Properties predicted by machine learning for materials that may not exist (not simulated directly)

| Formula | Space group | System | Functional | Remark | Result |
|---|---|---|---|---|---|
| monoclinic TlTaO4 | C2/m, no. 12 | - | ML-r²SCAN+rVV10 | - | hole effective mass mh* 3.10 m₀ |
| melt-quenched amorphous As26Ge4Se70 | - | - | ML-r²SCAN+rVV10 | a learned potential made the glass | mass density 4.33 g/cc |
| cubic FePd3 | Pm-3m, no. 221 | interstitial Pd (Pd_i) diffusion, path: the easiest | ML-r²SCAN on a learned potential's paths | - | activation energy for migration 0.25 eV |
| cubic Pd3Al7 | Im-3m, no. 229 | - | ML-r2SCAN meta-GGA | - | formation enthalpy -0.56 eV per atom |